ML-r2SCAN predicts that orthorhombic Nb$_{3}$FeB$_{7}$(001) [Cmcm, No. 63] has a ΔE_OH* (r2SCAN) of -1.10 eV.

ML-RPBE gives cubic Gd$_{3}$ON$_{3}$(110) [I$\bar{4}$3m, No. 217] an E$_{ad}$ of O using RPBE of -0.19 eV.